Estimates only: a machine-learned model predicted what each named method would give, and no value below is a calculation or measurement. Some random noise has been added.

For the interfacial segregation energy (energy at the preferred interface site, taking the semiconductor interior as zero) for one Cl atom in an interstitial position at the boundary between Si(111) and a film of Sc5Si3 (Mn5Si3 type) (remark: an idealized interface), the ML-estimated r2SCAN value is -5.63 eV.
In the ML-estimated HSE06 description of the nearest-neighbour configuration of the Ca-on-Ge substitution and an extra Cl atom between lattice sites in GeO2 (P3121), the neutral complex binding energy is 2.9 eV.
The value we adopt for the ML-estimated HSE06 defect-pair binding energy (all species neutral, positive for attraction) of Pd at an interstitial site immediately neighbouring a substitutional Si atom in germanium is about 0.09 eV.
With exchange and correlation described by ML-estimated HSE06, the defect-defect binding energy for a single Ga atom replacing Si paired with one Zr atom in an interstitial position at nearest-neighbour distance in SiGe, ordered as zinc blende (the real alloy is random) (remark: all defects neutral) is about 1.41 eV.
Within ML-estimated HSE06, the attachment energy (one extra neutral interstitial joining a neutral cluster, positive if bound) for the complex formed when interstitial F joins the Sb4V cluster in Ge comes to 0.84 eV.
